Calculated results with some random noise added

Formula & Space group & Case & Functional & Remark & Result \\
\hline
zinc-blende GaP & - & Mg atom occupying a Ga site paired with a H atom at an interstitial site & approximate HSE06 & - & binding energy (positive if they attract) (Fermi level at the conduction band's bottom) 0.21 eV \\
monoclinic HfO2 & P21/c & complex of Lu at a site normally held by Hf and one Ca atom in place of a host Hf atom at nearest-neighbour separation & approximate HSE06 & - & complex binding energy, Ca_Hf(-2) + Lu_Hf(-1) → Ca_Hf–Lu_Hf(-3) -0.08 eV \\
α-quartz SiO2 & - & complex of a vacancy on the Si sublattice and the Hf_Si substitutional defect at nearest-neighbour separation & approximate HSE06 & a lower state of Hf_Si–v_Si(+1) may be missing; Hf_Si–v_Si can rearrange into a lower defect & fixed-charge binding energy (q = +1) 3.18 eV \\
HfZrO4 & Pc & La atom occupying a Zr site next to Ta on the Hf site, an ordered alloy & approximate HSE06 & some electrons of La_Zr–Ta_Hf(-4) may be the host's own; some electrons of Ta_Hf(-3) may be the host's own & charge-conserving binding energy for La_Zr(-1) + Ta_Hf(-3) → La_Zr–Ta_Hf(-4) 0.14 eV \\